{"formula": "Ge6PS3Se2", "sg": "No. 12", "xc": "ML-r2SCAN+rVV10", "mean imaginary part of the interband dielectric function from 800 to 2500 nm": 13}
{"formula": "U8Hf4B2AsS15", "sg": "No. 44", "xc": "ML-r2SCAN+rVV10", "mean imaginary part of the interband dielectric function from 800 to 2500 nm": 12}
{"formula": "RhPtSn2", "sg": "P4/mmm", "xc": "ML-r²SCAN", "mean imaginary part of the interband dielectric function from 800 to 2500 nm": 21}
{"formula": "RhCrZr2", "sg": "No. 225", "xc": "ML-r²SCAN", "mean imaginary part of the interband dielectric function from 800 to 2500 nm": 37}